Machine-learning estimates, not calculations

ML-estimated HSE gives a P dopant on a Hf site adjacent to a W dopant on a Hf site (PHf–WHf) in monoclinic HfO$_{2}$ an E$_{bind}$ for ($\mathrm{P_{Hf}}$-$\mathrm{W_{Hf}}$)$^{-4}$ from $\mathrm{P_{Hf}}^{-3}$ + $\mathrm{W_{Hf}}^{-1}$ (energy cost of separating the pair) of -0.08 eV.